Estimates for ideal, clean interfaces

compound	method	remark	work of separation [J m-2]
calcium fluoride (111) (Fm3̄m) covered by HoTl(111) (Pm3̄m)	surrogate r²SCAN+rVV10	this method failed a lab check: work of separation	0.7
cobalt monogermanide (100) (C2/m) covered by Pd₄Se(001) (P4̄2₁c)	surrogate r²SCAN+rVV10	-	3.6
P63mc MoN(10-10) on P63/mmc MnAs(10-10)	surrogate r²SCAN+rVV10	-	1.8
Pd₃Te₂(010) (Cmcm) covered by gold(110) (Fm3̄m)	surrogate r²SCAN+rVV10	-	2
potassium(110) in contact with osmium diboride (210)	surrogate r²SCAN+rVV10	this method has passed no lab check, and failed one on pairs that react	1.4
indium fluoride (011̄2) (R3̄c) covered by MgCu₂(111) (Fd3̄m)	surrogate r²SCAN+rVV10	this method failed a lab check: work of separation	2.3
tantalum nitride (100) (Fm3̄m) covered by bismuth ruthenate (100) (Fd3̄m)	surrogate r²SCAN+rVV10	-	2.7
scandium oxysulfide (0001) (P6₃/mmc) covered by manganese bismuth (101̄0) (P6₃/mmc)	surrogate r²SCAN+rVV10	this method failed a lab check: work of separation	0.2
Ba₃P₂O₈(011̄5) (R3̄m) covered by tantalum diarsenide (201̄) (C2/m)	surrogate r²SCAN+rVV10	this method failed a lab check: work of separation	0.7
YRh₂(110) (Fd3̄m) covered by HoTl(110) (Pm3̄m)	surrogate r²SCAN+rVV10	-	3.3
LaCd(111) (Pm3̄m) covered by samarium(0001) (P6₃/mmc)	surrogate r²SCAN+rVV10	-	1.8
I4/mcm Pt3Ge(112) on Im-3m K(110)	surrogate r²SCAN+rVV10	-	1.7
LaNi₂(100) (Fd3̄m) covered by Nb₃Au(110) (Pm3̄n)	surrogate r²SCAN+rVV10	-	3.6
tetrapalladium sulfide (100) (P4̄2₁c) covered by YMg(110) (Pm3̄m)	surrogate r²SCAN+rVV10	-	4.1
gallium fluoride (101̄4) (R3̄c) covered by iron platinum (101) (P4/mmm)	surrogate r²SCAN+rVV10	this method failed a lab check: work of separation	1
CuAl(112̄) (C2/m) covered by BaAg₂(112) (Imma)	surrogate r²SCAN+rVV10	-	1.9